Machine-learning estimates, not calculations

- Ti2AlN(0001)/FeGa3(111) interface: ML-predicted r2SCAN+rVV10 (remark: this method failed a lab check: work of separation) ideal work of separation (W_sep) 3.81 J m⁻²
- Ta2N(0001)/ZrB2(10-11) interface: ML-predicted r2SCAN+rVV10 ideal work of separation (W_sep) 4.78 J m⁻²
- TiTc(111)/body-centered cubic W(110) interface: ML-predicted r2SCAN+rVV10 ideal work of separation (W_sep) 5.13 J m⁻²
- Ni3S2(01-12)/Li2AgSb(110) interface: ML-predicted r2SCAN+rVV10 (remark: this method failed a lab check: work of separation) ideal work of separation (W_sep) 1.48 J m⁻²
- Mo2C(111)/HfSiS(001) interface: ML-predicted r2SCAN+rVV10 ideal work of separation (W_sep) 2 J m⁻²
- Ag(111)/Nb5N6(0001) interface: ML-predicted r2SCAN+rVV10 ideal work of separation (W_sep) 1.84 J m⁻²
- Ag(100)/Xe(110) interface: ML-predicted r2SCAN+rVV10 (remark: this method failed a lab check: work of separation) ideal work of separation (W_sep) 0.22 J m⁻²
- YNi2(111)/cubic La(111) interface: ML-predicted r2SCAN+rVV10 ideal work of separation (W_sep) 2.47 J m⁻²
- NiSb(10-10)/CoGa(111) interface: ML-predicted r2SCAN+rVV10 ideal work of separation (W_sep) 2.26 J m⁻²
- RbH(100)/tetragonal GeO2(110) interface: ML-predicted r2SCAN+rVV10 ideal work of separation (W_sep) 0.63 J m⁻²
- P-3m1 Co2AlSi2(0001) on Pm-3n Nb3Sn(111): ML-predicted r2SCAN+rVV10 ideal work of separation (W_sep) 3.76 J m⁻²
- MnPd(101)/TiN(100) interface: ML-predicted r2SCAN+rVV10 ideal work of separation (W_sep) 1.84 J m⁻²